Estimates for ideal, clean interfaces

At the ML-estimated r2SCAN+rVV10 level, PdCoO2 (0001) on V6Si5 (010) shows a work of separation W_sep of 5.44 J m⁻².
According to ML-estimated r2SCAN+rVV10, Pbcn CaNb2O6(100) on F-43m GaAs(110) has a work of separation W_sep of 0.42 J m⁻².
According to ML-estimated r2SCAN+rVV10, Pnma Pt3Ge2(100) on Fm-3m SrCl2(110) (remark: this method failed a lab check: work of separation) has a work of separation W_sep of 0.73 J m⁻².
According to ML-estimated r2SCAN+rVV10, Zn (0001) on NbGa3 (001) has a work of separation W_sep of 2.19 J m⁻².
According to ML-estimated r2SCAN+rVV10, YSi (010) on Pd4Se (110) has a work of separation W_sep of 3.89 J m⁻².
At the ML-estimated r2SCAN+rVV10 level, Fe (110) on SrBi2O4 (100) (remark: this method failed a lab check: work of separation) shows a work of separation W_sep of 0.85 J m⁻².
At the ML-estimated r2SCAN+rVV10 level, PbTe (111) on cubic ZnS (111)A shows a work of separation W_sep of 0.45 J m⁻².
At the ML-estimated r2SCAN+rVV10 level, LaCuO3 (11-20) on TiSi2 (021) [Cmcm] shows a work of separation W_sep of 3.33 J m⁻².
At the ML-estimated r2SCAN+rVV10 level, VB2 (10-12) on LaCuOSe (100) (remark: this method failed a lab check: work of separation) shows a work of separation W_sep of 1.74 J m⁻².
At the ML-estimated r2SCAN+rVV10 level, Cmmm Ta5B6(010) on Pm-3m PdCu3(110) shows a work of separation W_sep of 3.81 J m⁻².
According to ML-estimated r2SCAN+rVV10, P63/mmc Hf(10-10) on Fm-3m RbF(100) (remark: this method failed a lab check: work of separation) has a work of separation W_sep of 0.97 J m⁻².
At the ML-estimated r2SCAN+rVV10 level, ScPt (110) on MoO3 (100) (remark: this method failed a lab check: work of separation) shows a work of separation W_sep of 2.43 J m⁻².
According to ML-estimated r2SCAN+rVV10, La (111) deposited on BaO-terminated BaTiO3 (001) (remark: this method failed a lab check: a work of adhesion's change between two substrates) has a work of separation W_sep of 0.99 J m⁻².
At the ML-estimated r2SCAN+rVV10 level, Ba3SnO (100) on FePt (100) shows a work of separation W_sep of 2.25 J m⁻².
At the ML-estimated r2SCAN+rVV10 level, NiS (02-21) on Ca3GeO (121) (remark: this method failed a lab check: work of separation) shows a work of separation W_sep of 1.78 J m⁻².
At the ML-estimated r2SCAN+rVV10 level, Au (001) deposited on rutile-type GeO2 (110) (remark: this method failed a lab check: a work of adhesion's change between two substrates) shows a work of separation W_sep of 0.76 J m⁻².
According to ML-estimated r2SCAN+rVV10, Ga (111) on Ir3Si4 (100) has a work of separation W_sep of 2.4 J m⁻².
According to ML-estimated r2SCAN+rVV10, hexagonal CuAlO2 (10-10) on AgLaOS (001) has a work of separation W_sep of 0.71 J m⁻².
According to ML-estimated r2SCAN+rVV10, PaAs2 (001) on NbO (100) has a work of separation W_sep of 2.33 J m⁻².
At the ML-estimated r2SCAN+rVV10 level, Y4C5 (010) on hexagonal MoS2 (0001) (remark: this method failed a lab check: work of separation) shows a work of separation W_sep of 1.12 J m⁻².
According to ML-estimated r2SCAN+rVV10, Ti3SiC2 (0001) on KHoS2 (0001) (remark: this method failed a lab check: work of separation) has a work of separation W_sep of 0.43 J m⁻².
At the ML-estimated r2SCAN+rVV10 level, Im-3m Fe(110) on Pnnm FeSe2(001) (remark: this method failed a lab check: work of separation) shows a work of separation W_sep of 2.83 J m⁻².
At the ML-estimated r2SCAN+rVV10 level, Ti2C (111) on Bi (0001) shows a work of separation W_sep of 1.85 J m⁻².
At the ML-estimated r2SCAN+rVV10 level, ThNi2 (10-11) on ZrAl3 (001) shows a work of separation W_sep of 3.34 J m⁻².
According to ML-estimated r2SCAN+rVV10, RuO2 (100) on Pt2Ge (11-21) has a work of separation W_sep of 1.55 J m⁻².
At the ML-estimated r2SCAN+rVV10 level, ZrTe (10-10) on Ti3AlC2 (0001) shows a work of separation W_sep of 2.68 J m⁻².
At the ML-estimated r2SCAN+rVV10 level, BaAg5 (10-10) on Hf (10-10) shows a work of separation W_sep of 2.6 J m⁻².
According to ML-estimated r2SCAN+rVV10, Te3SeO8 (001) on SrAu2O4 (110) has a work of separation W_sep of 0.79 J m⁻².
At the ML-estimated r2SCAN+rVV10 level, Y3Ge5 (001) on ErSb (100) shows a work of separation W_sep of 1.09 J m⁻².
At the ML-estimated r2SCAN+rVV10 level, Sb (0001) deposited on VC (110) (remark: this method has passed no lab check, and failed one on pairs that react) shows a work of separation W_sep of 1.48 J m⁻².
At the ML-estimated r2SCAN+rVV10 level, AlP (110) on MgPdF6 (01-12) shows a work of separation W_sep of 3.23 J m⁻².
According to ML-estimated r2SCAN+rVV10, WN (10-10) on Cu3Sn (021) has a work of separation W_sep of 1.1 J m⁻².